| compound | theory | work of adhesion W_adh for rigid separation [J m⁻²] |
|---|---|---|
| ML ZrS₃/Au(111) | ML-r2SCAN+rVV10 | 0.5 |
| monolayer SnSe on PtTe | ML-r2SCAN+rVV10 | 0.4 |
| ML ZrNCl/TiS₂ | ML-r2SCAN+rVV10 | 0.2 |
| ML SnSe/ZrSiTe | ML-r2SCAN+rVV10 | 0.4 |
| monolayer PdSe2 on NiSi2(111) | ML-r2SCAN+rVV10 | 1.8 |
| ML TiS₃/Sn(100) | ML-r2SCAN+rVV10 | 0.4 |
| ML BiOI/TaC(100) | ML-r2SCAN+rVV10 | 0.5 |
| monolayer h-BN on Pd(100) | ML-r2SCAN+rVV10 | 0.6 |
| ML arsenene/TaN(110) | ML-r2SCAN+rVV10 | 3.1 |
| ML ZrS₂/Ti₃C₂Cl₂ | ML-r2SCAN+rVV10 | 0.2 |
| ML InSe/HfN(100) | ML-r2SCAN+rVV10 | 2.2 |
| monolayer SnSe2 on Ti2CCl2 | ML-r2SCAN+rVV10 | 0.2 |